Machine-learning estimates, not calculations

Q: What does surrogate r2SCAN+rVV10 give for P-421m BaSe3(101) on Fm-3m Na2Se(111)?
A: The work of separation is 0.36 J/m².

Q: What does surrogate r2SCAN+rVV10 give for Mg3Sb2 (10-11) with an AlB2-type YSi2 (11-20) overlayer (remark: this method failed a lab check: work of separation)?
A: The work of separation is 0.78 J/m².